ML estimates for possibly hypothetical materials (not simulated directly):

Within ML-r²SCAN, La4MgInBPt7 in P4/mmm is found to have a ΘD from the first moment of the phonon DOS of 242 K.
Within ML-r²SCAN, SrMg2Al12VAg9 in Pm, No. 6 is found to have a reflectance at a wavelength of 650 nm of 65 %.
Within ML-r2SCAN+rVV10, K3UGe2Te6 in C2/m, No. 12 is found to have a separation of the two highest valence bands in the VBM spin channel of 0.05 eV.
Sr4FeTi3O12 in P2/m, No. 10 was studied in ML-r2SCAN+U, where its largest local spin moment inside an integration sphere equals 3.5 μB.